Surrogate-model predictions

Crystal, Theory, Remark, Result
W (110) [Im-3m] on top of cubic HfW2 (111), estimated r²SCAN+rVV10, -, work of separation (WoS) 6.45 J m-2
P42/mnm RuO2(100) on Fd-3m SrPd2(100), estimated r²SCAN+rVV10, -, work of separation (WoS) 2.47 J m-2
cubic PbTe (100) on top of orthorhombic MgB4 (101), estimated r²SCAN+rVV10, -, work of separation (WoS) 1.4 J m-2
cubic TbZn (111) on top of tetragonal V8N (100), estimated r²SCAN+rVV10, -, work of separation (WoS) 3.56 J m-2
hexagonal CuAlO2 (10-10) on top of tetragonal CdSnP2 (110), estimated r²SCAN+rVV10, -, work of separation (WoS) 0.69 J m-2
cubic Ba3SnO (111) on top of cubic Ni (111), estimated r²SCAN+rVV10, -, work of separation (WoS) 2.52 J m-2
cubic Au (100) on top of tetragonal NbP (001), estimated r²SCAN+rVV10, -, work of separation (WoS) 3.59 J m-2
P63/mmc Tb(0001) on P-3m1 SrMg2N2(10-11), estimated r²SCAN+rVV10, this method failed a lab check: work of separation, work of separation (WoS) 1.64 J m-2
hexagonal LaSeF (10-12) on top of hexagonal BeO (10-10), estimated r²SCAN+rVV10, -, work of separation (WoS) 1.2 J m-2
Zr(0001) on CeO2(110) (fluorite structure), estimated r²SCAN+rVV10, this method failed a lab check: a work of adhesion's change between two substrates, interfacial cleavage energy 3.64 J m-2
cubic Mo3Ga (100) on top of cubic Pd (100), estimated r²SCAN+rVV10, -, work of separation (WoS) 4.9 J m-2
hexagonal YbSi2 (11-21) on top of cubic BaMoO3 (100), estimated r²SCAN+rVV10, -, work of separation (WoS) 2.04 J m-2
hexagonal HfB2 (10-11) on top of cubic NdPt2 (110), estimated r²SCAN+rVV10, -, work of separation (WoS) 3.4 J m-2
Im-3m Fe(110) on C2/m As2Te3(100), estimated r²SCAN+rVV10, this method failed a lab check: work of separation, work of separation (WoS) 2.35 J m-2
P-3m1 La2O2S(0001) on Fm-3m KI(100), estimated r²SCAN+rVV10, -, work of separation (WoS) 0.32 J m-2
tetragonal In (101) on top of cubic Rb2PbCl6 (111), estimated r²SCAN+rVV10, this method failed a lab check: work of separation, work of separation (WoS) 1.14 J m-2
cubic LaMg3 (110) on top of cubic Li (100), estimated r²SCAN+rVV10, -, work of separation (WoS) 1.17 J m-2
orthorhombic SrSnO3 (001) on top of orthorhombic LaScO3 (001), estimated r²SCAN+rVV10, -, work of separation (WoS) 3.1 J m-2
cubic Cr (111) on top of hexagonal Ru (10-10), estimated r²SCAN+rVV10, -, work of separation (WoS) 4.71 J m-2
tetragonal Ta3B2 (100) on top of tetragonal ZrGeO4 (112), estimated r²SCAN+rVV10, this method failed a lab check: work of separation, work of separation (WoS) 3.39 J m-2
tetragonal WB (001) on top of cubic LaBi (100), estimated r²SCAN+rVV10, -, work of separation (WoS) 1.73 J m-2
cubic AlSb (111)A on top of cubic InAs (111)A, estimated r²SCAN+rVV10, -, work of separation (WoS) 1.54 J m-2
P213 RhSi(111) on R-3m Sb2Te3(0001), estimated r²SCAN+rVV10, this method failed a lab check: work of separation, work of separation (WoS) 1.3 J m-2
tetragonal Ir3Si (101) on top of cubic ZrMo2 (111), estimated r²SCAN+rVV10, -, work of separation (WoS) 6.01 J m-2